* CaHf2SnO6 (space group Amm2), (031) surface: ML-DFT (r2SCAN) E_surf 1.10 J m⁻²